{"formula": "monoclinic HfTeO5", "sg": "P2_1/c", "xc": "ML-r2SCAN", "vib. free energy (298 K) [meV atom⁻¹]": 50}
{"formula": "rhombohedral La2CuRhS6", "sg": "R-3", "xc": "ML-r2SCAN", "vib. free energy (298 K) [meV atom⁻¹]": -17}